Output of a DFT surrogate for possibly hypothetical materials (not first-principles results):

[ML-r2SCAN meta-GGA] HfLaON glass (21.5 at.% Hf, 16.3 at.% La, 51.6 at.% O and 10.6 at.% N) (remark: a learned potential made the glass): static relative permittivity = 23
[ML-r2SCAN meta-GGA] SiGaON glass (29.9 at.% Si, 6.1 at.% Ga, 53.7 at.% O and 10.2 at.% N) (remark: a learned potential made the glass): static relative permittivity = 5.2
[ML-r2SCAN meta-GGA] lanthanum zirconium silicon oxide glass (La0.41Zr0.33Si0.26O1.795) (remark: a learned potential made the glass): static relative permittivity = 19
[ML-r2SCAN meta-GGA] niobium magnesium hafnium oxide glass (Nb0.36Mg0.35Hf0.29O1.83) (remark: a learned potential made the glass): static relative permittivity = 18
[ML-r2SCAN meta-GGA] LaCaON glass (29 at.% La, 20.1 at.% Ca, 25.4 at.% O and 25.4 at.% N) (remark: a learned potential made the glass): static relative permittivity = 24
[ML-r2SCAN meta-GGA] phosphorus zirconium oxide glass (P0.63Zr0.37O2.315) (remark: a learned potential made the glass): static relative permittivity = 9
[ML-r2SCAN meta-GGA] TaAlBON glass (22.9 at.% Ta, 7.4 at.% Al, 3.4 at.% B, 51.7 at.% O and 14.6 at.% N) (remark: a learned potential made the glass): static relative permittivity = 17
[ML-r2SCAN meta-GGA] amorphous Zr63Mg37 oxide (remark: a learned potential made the glass): static relative permittivity = 20